Estimated by a model fitted to DFT

Crystal, Space group, Case, Method, Charge-neutral pair binding energy [eV]
rutile SnO2, P42/mnm, nearest-neighbor pair of chlorine replacing an oxygen atom and a carbon atom occupying a tin site, ML-predicted HSE06, 1.42